Machine-learning estimates, not calculations

Task: estimate the ML-predicted HSE06 result for the W-Ni pair (W(Hf)–Ni(i)) in m-hafnia.
Answer: pair binding energy (> 0 is attractive) for (W(Hf)–Ni(i))′′ formed from W(Hf)′ + Ni(i)′ 0.92 eV

Task: estimate the surrogate HSE06 result for the Sn-Ti pair (SnZr–TiZr) in baddeleyite (zirconium dioxide).
Answer: pair binding energy (> 0 is attractive) for (Sn(Zr)–Ti(Zr))•• formed from Sn(Zr)• + Ti(Zr)• 0.03 eV

Q: What does estimated HSE06 give for Hf migration by the vacancy mechanism in Ge (Fd-3m) (diamond-cubic, on Ge's site, paired with a vacancy of Ge, charge +1)?
A: The migration barrier is 1.64 eV.

Q: What does ML-estimated HSE06 give for the Mo-Zn pair (MoGa–ZnGa) in zinc-blende gallium(III) arsenide (F-43m, No. 216)?
A: The pair binding energy (> 0 is attractive) for n-type limit, EF = Ec is -0.1 eV.

Q: What does ML-predicted HSE06 give for Mo on Ca's site next to interstitial K in CaF2 (Fm-3m)?
A: The pair binding energy (> 0 is attractive) for (Mo(Ca)–K(i))′ formed from Mo(Ca)′′ + K(i)• is 1.72 eV.

Q: What does ML-HSE06 give for the C-K pair (C(Si)–K(i)) in silicon-I (remark: shallow levels aren't counted)?
A: The E_CBM - E(+/−) is 0.04 eV.

Task: estimate the surrogate HSE06 result for the N-C pair (N(O)–C(i)) in θ-aluminum oxide.
Answer: pair binding energy (> 0 is attractive) for neutral defects 2.55 eV

Task: estimate the ML-HSE06 result for the Hf-Sc pair (HfY–ScY) in cubic yttria.
Answer: pair binding energy (> 0 is attractive) for EF = Ev + Eg/2 0.09 eV

Q: What does estimated HSE06 give for the Ta-Zr pair (TaAl–ZrAl) in w-aluminum nitride?
A: The pair binding energy (> 0 is attractive) for (Ta(Al)–Zr(Al))′′ formed from Ta(Al)′ + Zr(Al)′ is 1.49 eV.

Q: What does ML-predicted r²SCAN give for C migration by the vacancy mechanism in In2O3 (Ia-3) (bixbyite, on O's site, paired with a vacancy of O, charge 0)?
A: The migration barrier is 1.99 eV.

Task: estimate the ML-estimated HSE06 result for the Ba-N pair (BaGa–NO) in monoclinic gallium(III) oxide.
Answer: pair binding energy (> 0 is attractive) for n-type limit, EF = Ec -0.93 eV

Q: What does estimated HSE06 give for F on P's site next to Y on In's site in zinc-blende InP (F-43m)?
A: The pair binding energy (> 0 is attractive) for EF = Ev + Eg/2 is 0.57 eV.